Approximate values from a learned model for real and hypothetical materials (not first-principles results)

compound, symmetry, method, clamped-ion dielectric permittivity ε(∞)
AlCa2S5Sc, Cmc21, ML-hybrid DFT (HSE06), 5.21